{"formula": "BaMgSiS4", "sg": "P21/m", "xc": "ML-r2SCAN + SOC", "magnitude of the conduction-band spin splitting [meV]": 0}
{"formula": "strontium cadmium bromide (SrCd₂Br₆)", "sg": "P3̄1m, trigonal", "xc": "ML-r2SCAN+rVV10", "E_CB2 − E_CB1 [eV]": 1.0}
{"formula": "intermetallic CrPd₄Au", "sg": "Pmmm, orthorhombic", "xc": "ML-r2SCAN", "maximum spin moment within an atomic sphere [Bohr magnetons]": 3.2}
{"formula": "sodalite-type Sr₄Al₆WO₁₆", "sg": "I4̄3m, cubic", "xc": "ML-DD-r2SCANH with spin-orbit coupling", "smallest vertical gap relative to the band gap E_g, both from DD-r2SCANH [eV]": 0.00}
{"formula": "intermetallic Zn₇Fe₅", "sg": "C2/m, monoclinic", "xc": "ML-r2SCAN", "interband part of Im ε(ω) at a photon energy of 0.75 eV": 42}
{"formula": "PdSiSe₃", "sg": "C2/m, monoclinic", "xc": "ML-r2SCAN+rVV10", "band-gap shift per unit pressure [meV/GPa]": -106}
{"formula": "CsSrBiTeO₆", "sg": "Cmc2₁, orthorhombic", "xc": "ML-PBEsol", "average volume per atom [A^3/atom]": 16}
{"formula": "HfSeTe", "sg": "P3m1, trigonal", "xc": "ML-r2SCAN+rVV10 and r2SCAN", "largest longitudinal piezoelectric stress constant [C/m2]": 0.3}